Learned estimates of DFT results for real and hypothetical materials.

Calculations on Zn0.25Mg0.75S/Zn0.5625Mg0.4375S0.75Se0.25 (substrate: GaAs(110)) with ML-HSE06 with spin–orbit coupling (remark: this method failed a lab check) yield a valence-band edge of Zn0.25Mg0.75S above that of Zn0.5625Mg0.4375S0.75Se0.25 of -0.58 eV.
Calculations on In0.75Al0.25P/Hg0.25Zn0.4375Cd0.3125S on MgS(001) with ML-HSE06 with spin–orbit coupling (remark: this method failed a lab check) yield a valence-band edge of In0.75Al0.25P above that of Hg0.25Zn0.4375Cd0.3125S of 0.70 eV.
With ML-HSE06 with spin–orbit coupling, we obtain for In0.625Ga0.375As/Al0.875Ga0.125As0.4375Sb0.5625 (substrate: InP(001)) (remark: this method failed a lab check) a valence-band edge of In0.625Ga0.375As above that of Al0.875Ga0.125As0.4375Sb0.5625 of -0.06 eV.
With ML-HSE06 with spin–orbit coupling, we obtain for GaAs0.375Sb0.625/In0.25Al0.4375Ga0.3125As (substrate: In0.25Al0.75As(001)) (remark: this method failed a lab check) a valence-band edge of GaAs0.375Sb0.625 above that of In0.25Al0.4375Ga0.3125As of 0.90 eV.